1. Mg₂CoO₃ (Cmcm, no. 63): ML-r2SCAN, without spin-orbit coupling, over all directions electron effective mass 7 m_e
2. Ir₃Zn₂Si (P-3m1, no. 164): ML-r2SCAN meta-GGA bulk modulus 259 GPa
3. Ca5Zr2Ta4O19 (P21/m), Ca migration by the vacancy mechanism, charge: 2, path: the easiest: ML-HSE06 on a learned potential's paths migration barrier 2.1 eV
4. Ba₁₆Ag₈Sc₇AlO₃₂ (I4/mmm, no. 139): ML-r2SCAN meta-GGA bulk modulus 94 GPa
5. MgCrP₂O₇ (C2, no. 5): ML-HSE06, on the structure from r2SCAN+U electronic permittivity 2.8
6. Sc₆Zr₂N₇ (110) (Fm-3m, no. 225): ML-r2SCAN meta-GGA work function 2.7 eV
7. Ca₄In₆Cu₈NiSn₈ (R3c, no. 161): ML-r2SCAN meta-GGA shear modulus 35 GPa
8. amorphous Si69Sc31 oxide: ML-r2SCAN meta-GGA (remark: a learned potential made the glass) estimated gap with tail states 4.3 eV
9. In₀.₆₈₇₅Al₀.₃₁₂₅As₀.₃₇₅Sb₀.₆₂₅/Al₀.₈₁₂₅Ga₀.₁₈₇₅Sb interface, coherently strained to (001)-oriented In₀.₂₅Al₀.₇₅Sb: ML-HSE06 with spin–orbit coupling (remark: this method failed a lab check) hole barrier from the first layer into the second 0.0 eV
10. amorphous SiO₂/HfO₂ stack with an oxide layer whose cations are 75% titanium and 25% strontium: ML-r2SCAN meta-GGA (remark: a learned potential made the glass; this method failed a lab check; the HfO2 is largely crystalline) threshold shift -0.39 V
11. Hf5Si3 on AlGaN2(10-10): ML-r2SCAN meta-GGA interface energy 0.7 J/m²
12. Y3ScP4 (C2/m): ML-HSE06 hybrid DFT estimated band gap 0.0 eV
13. In₄SbTe₂S₆ (Pccn, no. 56): ML-HSE06 hybrid DFT electronic permittivity 7.4
14. amorphous In₂O₃-doped SiO₂ (14.3 mol% In₂O₃): ML-r2SCAN with HSE06's shift (remark: a learned potential made the glass; this method failed a lab check) estimated Tauc gap 4.5 eV
15. Pb(111) on GeO2(100) (rutile structure): ML-r2SCAN+rVV10 (remark: this method failed a lab check) work of separation 0.4 J/m²
16. In₂GeTe₆ (C2/c, no. 15): ML-r2SCAN and r2SCAN+rVV10 static dielectric constant 18
17. monolayer HfS2 on Cu(100): ML-r2SCAN+rVV10 with HSE06 band edges (remark: this method failed a lab check) electron barrier 0.3 eV
18. Zn₀.₂₅Cd₀.₇₅Se/CdTe interface, coherently strained to (110)-oriented InP: ML-HSE06 with spin–orbit coupling (remark: this method failed a lab check) hole barrier from the first layer into the second -1.2 eV
19. CsBiMgSe₃ (Cmcm, no. 63): ML-HSE06 hybrid DFT estimated band gap 1.8 eV
20. Ra₃Sr₂Fe₁₀F₄₀ (P-3m1, no. 164): ML-r2SCAN+U (remark: without LO-TO splitting) highest zone-center phonon 624 cm-1
21. HfPdIn₂ (P4/mmm, no. 123): ML-r2SCAN meta-GGA shear modulus 48 GPa
22. MoRu (P-6m2, no. 187): ML-r2SCAN, quasi-harmonic to first order mean linear thermal expansion at 300 K by r2SCAN 7 10⁻⁶/K
23. NaLiBi (P-62m, no. 189): ML-r2SCAN meta-GGA (remark: without LO-TO splitting) highest zone-center phonon 304 cm-1
24. Tb₃In₃B₈ (Immm, no. 71): ML-r2SCAN meta-GGA bulk modulus 113 GPa
25. MgLaO₂(O₂) (Cm, no. 8): ML-r2SCAN meta-GGA (remark: without LO-TO splitting) highest zone-center phonon 1242 cm-1
26. P-421m BaS3(100) on P42/mnm MnF2(110): ML-r2SCAN+rVV10 with HSE06 band edges valence offset (film less substrate) 1.1 eV
27. Sr₅Si₈O₂₁ (C2/c, no. 15), vacancy-mediated Sr self-diffusion, ion charge: 2, path: the easiest: ML-HSE06 on a learned potential's paths migration barrier 1.6 eV
28. zircon gadolinium vanadate (100): ML-r2SCAN+rVV10 ionization potential 7.5 eV
29. Ag₂CuNbO₄ (120) (Pmn2₁, no. 31): ML-r2SCAN meta-GGA surface energy 0.4 J/m2
30. CaO(100) (Fm-3m)/AlAs(110) (F-43m) heterojunction: ML-r2SCAN+rVV10 with HSE06 band edges valence offset (film less substrate) -2.0 eV
31. Ca₄NiMn₃O₁₂ (P-1, no. 2): ML-r2SCAN+U estimated band gap 0.0 eV
32. Zn₇Cd₃Cl₁₇ (P2₁/c, no. 14): ML-HSE06 hybrid DFT estimated band gap 1.6 eV